At the ML-r²SCAN+rVV10 level, a (0001)-oriented rhombohedral KNi2Se3 surface (No. 166) shows an ionization energy of 2.90 eV.

According to ML-r²SCAN+rVV10, tetragonal ordered Cs2Tl2Te2.25Se6.75PdAu2 (No. 132) has a bulk modulus B0 of 27.8 GPa.

According to ML-PBEsol, a (211)-oriented orthorhombic Ge9Ta surface (No. 51) has a workfunction of 4.57 eV.

According to ML-r²SCAN, orthorhombic MnRhS (No. 38) has an ωp of 2.60 eV.

At the ML-r²SCAN level, tetragonal Rh2ScSn (No. 139) shows an ωp of 4.71 eV.

At the ML-r²SCAN+rVV10 level, a (11-20)-oriented trigonal In2Rh2Sn surface (No. 164) shows a workfunction of 4.62 eV.

According to ML-r²SCAN, Mo in Co at 550 K has a Gibbs free energy of grain boundary segregation of -0.28 eV.

According to ML-r²SCAN, a (110)-oriented tetragonal ErMgSn surface (No. 139) has a H adsorption energy (r2SCAN) of -0.60 eV.